* CaZnTi2O6 in R3: ML-DFT (r2SCAN) elastic modulus 168 GPa
* MgTaZn7Co8 in I2_12_12_1: ML-DFT (r2SCAN) vibrational free energy at 600 K -140 meV atom⁻¹
* Y2PdAl3 in R-3m: ML-DFT (r2SCAN) ratio of absorption cross-section to particle volume for a small sphere suspended in water at wavelengths of 400 to 700 nm 22.1 μm²/μm³
* CaSe in Fm-3m: ML-r²SCAN shifted to the HSE06 gap refractive index at 589 nm 2.35